Estimated by a model fitted to DFT

crystal & functional & remark & work of separation [J m-2] \\
\hline
ZrSi (001) (Cmcm) on top of ZrH$_{2}$ (101) (I4/mmm) & ML-estimated r²SCAN+rVV10 & - & 2.11 \\
Ta (100) (Im$\bar{3}$m) on top of CoF$_{2}$ (100) (P4$_{2}$/mnm) & ML-estimated r²SCAN+rVV10 & this method failed a lab check: work of separation & 2.4 \\
TiTe$_{2}$ (0001) (P$\bar{3}$m1) on top of AuSn$_{4}$ (010) (Ccce) & ML-estimated r²SCAN+rVV10 & - & 0.43 \\
V (110)/orthorhombic perovskite-structured LaGaO$_{3}$ (120) interface & ML-estimated r²SCAN+rVV10 & this method failed a lab check: a work of adhesion's change between two substrates & 2.76 \\
R-3m PtTe(0001) on Cmcm LaRh(001) & ML-estimated r²SCAN+rVV10 & - & 1.67 \\
WC (11$\bar{2}$0) (P$\bar{6}$m2) on top of ZrSe$_{2}$ (0001) (P$\bar{3}$m1) & ML-estimated r²SCAN+rVV10 & this method failed a lab check: work of separation & 1.07 \\
ThN (100) (Fm$\bar{3}$m) on top of ScF$_{3}$ (100) (Pm$\bar{3}$m) & ML-estimated r²SCAN+rVV10 & this method failed a lab check: work of separation & 0.95 \\
Fd-3m ScNi2(111) on I-42m Cu2CdGeSe4(001) & ML-estimated r²SCAN+rVV10 & this method failed a lab check: work of separation & 2.63 \\
ThGe (100) (Fm$\bar{3}$m) on top of Ga$_{2}$O$_{3}$ (100) (C2/m) & ML-estimated r²SCAN+rVV10 & this method failed a lab check: work of separation & 0.86 \\
TbZn (111) (Pm$\bar{3}$m) on top of PtCoO$_{2}$ (01$\bar{1}$2) (R$\bar{3}$m) & ML-estimated r²SCAN+rVV10 & - & 3.58 \\
LiRhO$_{2}$ (10$\bar{1}$4) (R$\bar{3}$m) on top of SrGa$_{4}$O$_{7}$ (100) (C2/c) & ML-estimated r²SCAN+rVV10 & - & 2.09 \\
VN (100) (Fm$\bar{3}$m) on top of SnSb$_{2}$Te$_{4}$ (0001) (R$\bar{3}$m) & ML-estimated r²SCAN+rVV10 & this method failed a lab check: work of separation & 0.56 \\